Calculated results with some random noise added

## HfO2 (Pca21), N on O's site next to Ta on Hf's site
approximate DFT-HSE06 results
remark: some electrons of N_O–Ta_Hf(-5) may be the host's own; N_O–Ta_Hf(-5) may not be converged; some electrons of Ta_Hf(-4) may be the host's own
binding energy (N(O)^- + Ta(Hf)^4- → (N(O)-Ta(Hf))^5-, isolated defects minus complex): -0.69 eV

## baddeleyite (ZrO2), C(O)-Nb(Zr) complex
approximate DFT-HSE06 results
remark: the host may rearrange around C_O–Nb_Zr(+5); C_O–Nb_Zr(+5) may not be converged; the host may rearrange around C_O(+4)
binding energy (C(O)^4+ + Nb(Zr)^+ → (C(O)-Nb(Zr))^5+, isolated defects minus complex): -0.18 eV